Surrogate-model predictions (not calculations).

Q: What does ML-r2SCAN with HSE06's shift give for amorphous silicon potassium oxide (K/(Si+K) = 0.18) (remark: a learned potential made the glass; this method failed a lab check)?
A: The predicted Tauc gap is 6.8 eV.

Task: estimate the ML-HSE06 result for a F monovacancy in monoclinic beryllium fluoride (C2/m, No. 12) (remark: further charges may be stable).
Answer: transition level above valence band (0/-1) 8.4 eV

Task: estimate the ML-HSE06 result for the orthorhombic nickel molybdate (110) surface (Cmcm, No. 63) (from the bulk band edges).
Answer: ionization potential 10.3 eV

Task: estimate the ML-r2SCAN result for the orthorhombic RhGaCuO4 (011) surface (Imma, No. 74).
Answer: surface energy 1.5 J/m²

Q: What does ML-r2SCAN give for triclinic Pt5Ni3 (P-1, No. 2)?
A: The plasma frequency is 4.4 eV.

Q: What does ML-HSE06 give for an O-on-N substitution in orthorhombic Zr2N2Te (Pnma, No. 62) (remark: further charges may be stable)?
A: The transition level above valence band (0/-1) is 1.3 eV.

Task: estimate the ML-r2SCAN result for the monoclinic lanthanum oxyorthosilicate (110) surface (C2/c, No. 15) (from the bulk band edges).
Answer: ionization potential 6.2 eV

Task: estimate the ML-r2SCAN result for a neutral Mn vacancy in MnB2 (Pnma) (Mn-rich).
Answer: formation energy 2.5 eV

Q: What does ML-r2SCAN give for amorphous Ba74Si26 oxide (remark: a learned potential made the glass)?
A: The static dielectric constant is 15.

Q: What does ML-r2SCAN give for a neutral Zn vacancy in PdZnAl2 (Fm-3m) (Zn-rich)?
A: The formation energy is -0.6 eV.

Q: What does ML-r2SCAN+rVV10 with HSE06 band edges give for WSi2N4 monolayer/Zn(0001) (remark: this method failed a lab check)?
A: The electron barrier is 1.0 eV.

Task: estimate the ML-r2SCAN with HSE06 band edges result for O vacancy in Ac3Mo4O16F (P-1) (in the growth that favours it most) (remark: further charges may be stable).
Answer: formation energy with Fermi level in mid gap 0.4 eV

Q: What does ML-r2SCAN with hybrid band edges, after melting in r2SCAN give for a-Hf2B2O7 on top of WS2 monolayer (remark: this method failed a lab check)?
A: The electron barrier is 2.1 eV.

Q: What does ML-r2SCAN+U give for hexagonal MgK6O4 (P6_3mc, No. 186)?
A: The predicted band gap is 2.4 eV.

Task: estimate the ML-r2SCAN with HSE06 band edges result for PtIn2/ZnO(000-1) (remark: this method failed a lab check).
Answer: electron barrier 0.5 eV

Task: estimate the ML-HSE06 result for Np on Er's site in NaErO2 (C2/c) (remark: further charges may be stable; 4f levels left out).
Answer: transition level above valence band (0/-1) 5.3 eV

Q: What does ML-r2SCAN give for a neutral Nb monovacancy in rhombohedral Nb4Hf3Mg (R-3m, No. 166) (μ_Nb at the Nb-rich limit)?
A: The formation energy is 1.8 eV.

Task: estimate the ML model of the study of a defect (r2SCAN+rVV10, against HSE06's band edges) result for an Ag interstitial in rhombohedral InZnAsSe (R3m, No. 160) (remark: further charges may be stable).
Answer: defect's formation energy in mid-gap, under the growth that favours it 1.2 eV

Q: What does ML-HSE06 with spin–orbit coupling give for an In0.75Al0.25As/In0.75Al0.25As0.75Sb0.25 heterostructure (substrate: InAs(001)) (remark: this method failed a lab check)?
A: The hole barrier from the first layer into the second is -0.2 eV.

Q: What does ML-r2SCAN give for LiIn8B3P4O8 (Aem2)?
A: The shear modulus is 28 GPa.

Task: estimate the ML-r2SCAN+rVV10 with HSE06 band edges result for Fm-3m VN(100) on F-43m ZnTe(100), fit 2 (remark: this method failed a lab check).
Answer: electron barrier 1.3 eV

Q: What does ML-HSE06 give for the (20-1) surface of Rb2UB2O7 (C2/c) (from the bulk band edges)?
A: The ionization potential is 6.9 eV.

Q: What does ML-r2SCAN give for V5Si3/ZnS(001)?
A: The interface energy is 1.4 J/m².

Task: estimate the ML-r2SCAN+rVV10 result for monolayer MoSi2N4 on IrO2(110).
Answer: unrelaxed work of separation 0.5 J/m²